Estimates from a network trained on simulations for possibly hypothetical materials (not calculations).

the B-ended W₂B(001)–Na(110) interface was studied in ML-r2SCAN+rVV10 (remark: this method failed a lab check), where its reversible work per unit area to separate the interface into two free surfaces equals 1.53 J/m2.

Within ML-r2SCAN+rVV10, Im-3m Nb(110) on P2/c BiNbO4(010) (remark: this method failed a lab check) is found to have a work per unit area to separate the interface into two free surfaces of 2.68 J/m2.

Within ML-r²SCAN, AlN₄TaZr₂ in I4/mmm is found to have a predicted VBM–CBM gap of 0.00 eV.

Cr₂FeH₁₆Ni₁₄Se₆ in P2₁/c was studied in ML-HSE06, where its predicted VBM–CBM gap equals 0.16 eV.

Within ML-HSE06, Ba₂MnO₆Ta in P1̄ is found to have an optical dielectric constant of 4.75.

amorphous Zr51Te25Ta13Nb11 oxide was studied in ML-r2SCAN+rVV10 (remark: a learned potential made the glass), where its E-modulus equals 90 GPa.

Within ML-r2SCAN+rVV10 with HSE06 band edges, P6/mmm MgB2(10-11) on I4/mmm Pr2O2Te(103), fit 2 (remark: this method failed a lab check; 4f levels left out) is found to have an electron Schottky barrier of 0.68 eV.

Within ML-r2SCAN+rVV10, (TiO₂)₀.₈₉(PbO)₀.₁₁ glass (remark: a learned potential made the glass) is found to have an E-modulus of 106 GPa.

Na₂O₄Sc in P2₁ was studied in ML-HSE06, where its predicted VBM–CBM gap equals 3.66 eV.

Within ML-HSE06, Al on Zn's site in Zn2TeSe in Cm (remark: further charges may be stable) is found to have a (+1/0) defect level above the top of the valence band of 2.08 eV.

Within ML-r2SCAN on a learned potential's paths, Mgᵢ migration in Mg₂V in P6₄22 (path: the easiest) is found to have a diffusion barrier of 0.08 eV.

Within ML-r2SCAN+rVV10, rhombohedral PdCoO₂(011̄2) grown on orthorhombic Zn₂SnO₄(010) [spinel (110)] (remark: this method failed a lab check) is found to have a work per unit area to separate the interface into two free surfaces of 1.67 J/m2.

Within ML-r2SCAN with HSE06 band edges, ZrNi3 on Si(111), with segregated Ge (remark: this method failed a lab check) is found to have an electron Schottky barrier of 0.45 eV.

a bilayer of ZrTe₂ was studied in ML-r2SCAN+rVV10 (remark: this method failed a lab check), where its energy per unit area required to separate the layers equals 0.323 J/m2.

Ba₃I₃N in C2/m was studied in ML-r2SCAN+rVV10, where its predicted VBM–CBM gap equals 1.95 eV.

Within ML-r²SCAN, Co₂In₂Pd₂SbZr₃ in I4̄m2 is found to have a predicted VBM–CBM gap of 0.00 eV.